Approximate values from a learned model for materials that may not exist (not simulated directly):

compound & symmetry & theory & result \\
\hline
ScMoSn2 & Amm2, no. 38 & ML-DFT (r2SCAN) & single-crystal elastic constant C66 75.9 GPa \\
RhAu5Zn4 & P4/mmm, no. 123 & ML-DFT (r2SCAN) & ħω_p (intraband, unscreened) 7.00 eV \\
FeNiPt & C2, no. 5 & ML-DFT (r2SCAN) & interconnect figure of merit ρλ 11.4 ×10⁻¹⁶ Ω m² \\
BaZn2N2 & P-3m1, no. 164 & ML-DFT (r2SCAN) & average phonon frequency 235 cm^-1 \\
Ni20Se3B6 & Fm-3m, no. 225 & ML-DFT (r2SCAN) & interband contribution to ε2 at 1 eV 39.8 \\
La2InAl3 & R-3 & ML-DFT (r2SCAN) & interband contribution to ε2 at 2 eV 23.8 \\
Sr2Ge2As12N9O3 & R-3m & ML-DFT (r2SCAN) & dip position in the reflection spectrum 574 nm \\
Fe7Ni8Ge8 & F-43m, no. 216 & ML-DFT (r2SCAN) & E(lowest non-FM order) − E(FM) 25 meV per magnetic atom \\
NaYIn2 & P4/mmm, no. 123 & ML-DFT (r2SCAN) & ωp,min 4.01 eV \\
Tl3YSb2Se6 & P4/mmm, no. 123 & ML-r2SCAN shifted to the HSE06 gap + spin-orbit coupling & optical birefringence (λ → ∞) 0.098 \\
Sr2PdVO6 & Pmmm, no. 47 & ML-DFT (r2SCAN) & current spin polarisation P 16 % \\
C6H18Cl4Sb2Si & P21/c, no. 14 & ML-r2SCAN+rVV10 shifted to the HSE06 gap & photon energy hν at the 10 per micron onset of direct absorption 4.37 eV \\